Surrogate-model predictions

crystal & functional & remark & result \\
\hline
orthorhombic Pd7Se4 (110)/hexagonal NbAu2 (10-11) stack & ML-r2SCAN+rVV10 & - & interface separation energy 2.77 J m⁻² \\
R-3m As(0001) on P4/mmm NbRu(111) & ML-r2SCAN+rVV10 & - & interface separation energy 2.52 J m⁻² \\
hexagonal Nb5N6 (10-12)/α2-Ti3Al (0001) stack & ML-r2SCAN+rVV10 & - & interface separation energy 4.03 J m⁻² \\
hexagonal Mo2GaC (10-10)/cubic FeRh (110) stack & ML-r2SCAN+rVV10 & - & interface separation energy 3.02 J m⁻² \\
hexagonal WC (11-20)/orthorhombic Ta3N5 (001) stack & ML-r2SCAN+rVV10 & this method failed a lab check: work of separation & interface separation energy 3.76 J m⁻² \\
P63/mmc Ti2AlN(0001) on I4/mmm TiAl3(001) & ML-r2SCAN+rVV10 & - & interface separation energy 4.53 J m⁻² \\
Ce (001) on NiSi (011) & ML-r2SCAN+rVV10 & this method has passed no lab check, and failed one on pairs that react & work of interfacial separation per unit area 3.34 J m⁻² \\
P-4m2 Ga2AsP(112) [zincblende (110)] on Cc Cu2GeSe3(010) & ML-r2SCAN+rVV10 & - & interface separation energy 1.52 J m⁻² \\
orthorhombic LiC (011)/orthorhombic Sr2SnS4 (100) stack & ML-r2SCAN+rVV10 & - & interface separation energy 0.53 J m⁻² \\
Pm-3m RbCaF3(110) on I-42d AgInS2(101) & ML-r2SCAN+rVV10 & - & interface separation energy 0.89 J m⁻² \\
monoclinic Ag2SiS3 (001)/tetragonal CaO2 (001) stack & ML-r2SCAN+rVV10 & - & interface separation energy 0.43 J m⁻² \\
Pm-3m ZrRh3(111) on P-3m1 BaMg2Sb2(10-11) & ML-r2SCAN+rVV10 & this method failed a lab check: work of separation & interface separation energy 1.91 J m⁻² \\
Pm-3m PdCu3(100) on P42/nmc HfO2(100) & ML-r2SCAN+rVV10 & this method failed a lab check: work of separation & interface separation energy 1.46 J m⁻² \\
hexagonal PdTe (0001)/orthorhombic VB (010) stack & ML-r2SCAN+rVV10 & - & interface separation energy 3.62 J m⁻² \\
orthorhombic SrCaSi (100)/rhombohedral FeBO3 (10-11) stack & ML-r2SCAN+rVV10 & - & interface separation energy 2.22 J m⁻² \\
cubic Mo3Si (100)/fcc Rh (110) stack & ML-r2SCAN+rVV10 & - & interface separation energy 5.43 J m⁻² \\
cubic SrTiO3 (100)/scheelite CaWO4 (001) stack & ML-r2SCAN+rVV10 & - & interface separation energy 0.65 J m⁻² \\
hcp Os (10-10)/cubic ThN (100) stack & ML-r2SCAN+rVV10 & - & interface separation energy 3.44 J m⁻² \\
cubic YMg (100)/orthorhombic YGe3 (010) stack & ML-r2SCAN+rVV10 & - & interface separation energy 2.94 J m⁻² \\
P63/mmc PtSb(10-10) on Fm-3m Co2FeAl(110) & ML-r2SCAN+rVV10 & - & interface separation energy 2.67 J m⁻² \\
cubic KHgF3 (100)/chalcopyrite-type CuPN2 (101) stack & ML-r2SCAN+rVV10 & - & interface separation energy 2 J m⁻² \\
monoclinic ZrTe3 (10-1)/trigonal Ta2C (0001) stack & ML-r2SCAN+rVV10 & - & interface separation energy 2.64 J m⁻² \\
monoclinic Ta2Se3 (10-1)/hexagonal MgB2 (10-11) stack & ML-r2SCAN+rVV10 & - & interface separation energy 0.95 J m⁻² \\
Im-3m Cs(100) on F-43m NbRuSb(100) & ML-r2SCAN+rVV10 & this method failed a lab check: work of separation & interface separation energy 1.11 J m⁻² \\
orthorhombic Mo2C (101)/α-Ga (111) stack & ML-r2SCAN+rVV10 & - & interface separation energy 3.33 J m⁻² \\
Ni (001) on SrMoO4 (001) & ML-r2SCAN+rVV10 & this method failed a lab check: a work of adhesion's change between two substrates & work of interfacial separation per unit area 1.15 J m⁻² \\
P-6m2 ZrTe(10-10) on C2/m CoGe(100) & ML-r2SCAN+rVV10 & - & interface separation energy 1.02 J m⁻² \\
hexagonal LaGa2 (10-11)/cubic SrMg (110) stack & ML-r2SCAN+rVV10 & - & interface separation energy 1.51 J m⁻² \\
rock-salt InTe (111)/cubic TiN (100) stack & ML-r2SCAN+rVV10 & - & interface separation energy 0.77 J m⁻² \\
cubic GeTe (100)/tetragonal SnF4 (001) stack & ML-r2SCAN+rVV10 & - & interface separation energy 0.38 J m⁻² \\
tetragonal CoPt (101)/monoclinic SrAl4O7 (100) stack & ML-r2SCAN+rVV10 & this method failed a lab check: work of separation & interface separation energy 0.79 J m⁻² \\
tetragonal Zr2Si (001)/bcc Na (100) stack & ML-r2SCAN+rVV10 & - & interface separation energy 1.11 J m⁻² \\